Estimated by a model fitted to DFT

Formula, Symmetry, System, Theory, Result
C, Fd-3m, "Cu_C bound to a nearest-neighbour C vacancy, q = 0, diamond-cubic", ML-r2SCAN, diffusion barrier 6.53 eV
SiC, P63mc, "Re migration by the vacancy mechanism, 4H, on C's site, paired with a vacancy of C, charge -1", ML-estimated r2SCAN, diffusion barrier 4.25 eV
WSe2, -, "interstitial B with charge +1, bulk 2H", ML-estimated r2SCAN, hopping barrier for long-range diffusion 1.11 eV
GeO2, -, "Sr_Ge bound to a nearest-neighbour Ge vacancy, q = -6, rutile", ML-estimated r2SCAN, activation energy for migration 2.68 eV
zinc-blende GaP, -, Ge interstitial with charge +2, ML-r2SCAN, rate-limiting migration barrier 1.34 eV
diamond cubic Si, Fd-3m, nearest-neighbor pair of a Li atom at an interstitial site and interstitial C, ML-estimated HSE06, binding energy (Fermi level at the conduction band's bottom) 1.3 eV
c-BAs, -, Te_As substitutional defect and O substituting for As on neighbouring sites, surrogate HSE06, neutral-state association energy 1.49 eV
hexagonal La2O3, P-3m1, complex of a vacancy left by a missing O atom and a single Ni interstitial at nearest-neighbour separation, ML-HSE06, binding energy of the +1 complex 0.5 eV